Estimated by a model fitted to DFT

surrogate r2SCAN run on SiC (P63mc), interstitial lutetium diffusion, 4H, charge +3 finished: diffusion barrier = 1.97 eV
surrogate HSE06 run on α-quartz SiO2, complex of a Li atom occupying a Si site and S substituting for O (remark: shallow levels aren't counted) finished: charge transition level (+2/+1) below the conduction band minimum = 5.11 eV
estimated HSE06 run on monoclinic HfO2 (P21/c), nearest-neighbor pair of substitutional titanium on the hafnium sublattice and substitutional manganese on the hafnium sublattice (remark: shallow levels aren't counted) finished: transition level for +1/0 relative to the VBM = 1.09 eV
ML-HSE06 run on monoclinic ZrO2 (P21/c), C_Zr-La_Zr pair (remark: shallow levels aren't counted) finished: -1/-3 level, VBM-referenced = 4.44 eV
estimated HSE06 run on germanium, O substituting for Ge in the first coordination shell of one C atom in an interstitial position finished: binding energy of the pair in charge state 0 = 2.61 eV
ML-HSE06 run on Hf0.5Zr0.5O2 in hafnia's polar orthorhombic form, with Hf and Zr in alternate (001) planes, Be on the Hf sublattice immediately neighbouring one P atom in place of a host Zr atom (remark: shallow levels aren't counted) finished: ε(+2/+1) − E_V = 0.77 eV
surrogate r2SCAN run on BeO, C_O–V_O complex in the 0 charge state, wurtzite finished: long-range migration barrier = 3.03 eV
ML-HSE06 run on β-Ga2O3 (C2/m), interstitial Ni atom immediately neighbouring substitutional Si on the Ga site finished: energy lowering upon pairing, Si_Ga(+1) + Ni_i(+2) → Si_Ga–Ni_i(+3) = -0.78 eV
ML-estimated HSE06 hybrid DFT run on α-Al2O3, defect pair of calcium at the aluminum position and an interstitial vanadium atom (remark: shallow levels aren't counted) finished: transition level above valence band (-1/-2) = 7.71 eV
ML-predicted HSE06 run on zinc-blende GaAs (F-43m), one W atom in place of a host Ga atom with S on the As sublattice as its nearest neighbour finished: complex binding energy for total charge 0 = 0.84 eV
ML-predicted HSE06 run on wurtzite AlN, Ta-on-Al substitution as a nearest neighbour of a single As atom replacing N finished: pair binding energy for a Fermi level at mid-gap = 0.42 eV
ML-HSE06 run on Si2N2O (Cmc21), nearest-neighbour configuration of the Nb_Si substitutional defect and S at a site normally held by N (remark: shallow levels aren't counted) finished: thermodynamic charge transition level (+1/0) from the valence band = 3.27 eV